ML-r2SCAN+rVV10 gives amorphous hafnium lanthanum oxynitride (Hf0.66La0.34O0.732N0.732) (remark: a learned potential made the glass) a mass per unit volume of 8.5 g/cm^3.
ML-r2SCAN+rVV10 predicts that amorphous La0.77Si0.17Ta0.06Ox (remark: a learned potential made the glass) has a mass per unit volume of 6.0 g/cm^3.
ML-r2SCAN+rVV10 predicts that amorphous germanium niobium lanthanum oxynitride (Ge0.62Nb0.21La0.17O0.335N1.123) (remark: a learned potential made the glass) has a mass per unit volume of 5.3 g/cm^3.
ML-r2SCAN+rVV10 gives amorphous Si79Ge21 oxynitride with 76% N (remark: a learned potential made the glass) a mass per unit volume of 3.3 g/cm^3.
ML-r2SCAN predicts that amorphous P0.59W0.25Si0.09Ni0.07 (remark: a learned potential made the glass) has a mass per unit volume of 7.7 g/cm^3.
ML-r2SCAN+rVV10 predicts that amorphous Ti0.33W0.28Nb0.21Zr0.18O2.38 (remark: a learned potential made the glass) has a mass per unit volume of 4.9 g/cm^3.
ML-r2SCAN+rVV10 gives amorphous indium zinc tin oxide (Zn/(In+Zn+Sn) = 0.11, Sn/(In+Zn+Sn) = 0.09) (remark: a learned potential made the glass) a mass per unit volume of 6.8 g/cm^3.
ML-r2SCAN+rVV10 gives amorphous Se0.49Ge0.19Te0.17Si0.15 (remark: a learned potential made the glass) a mass per unit volume of 4.1 g/cm^3.